Within ML-DFT-r2SCAN, B in Mo at 450 K is found to have a grain-boundary segregation free energy ΔG_seg of -3.0 eV.

Within ML-DFT-r2SCAN, copper containing dissolved manganese at 800 kelvin is found to have a grain-boundary segregation free energy ΔG_seg of -0.2 eV.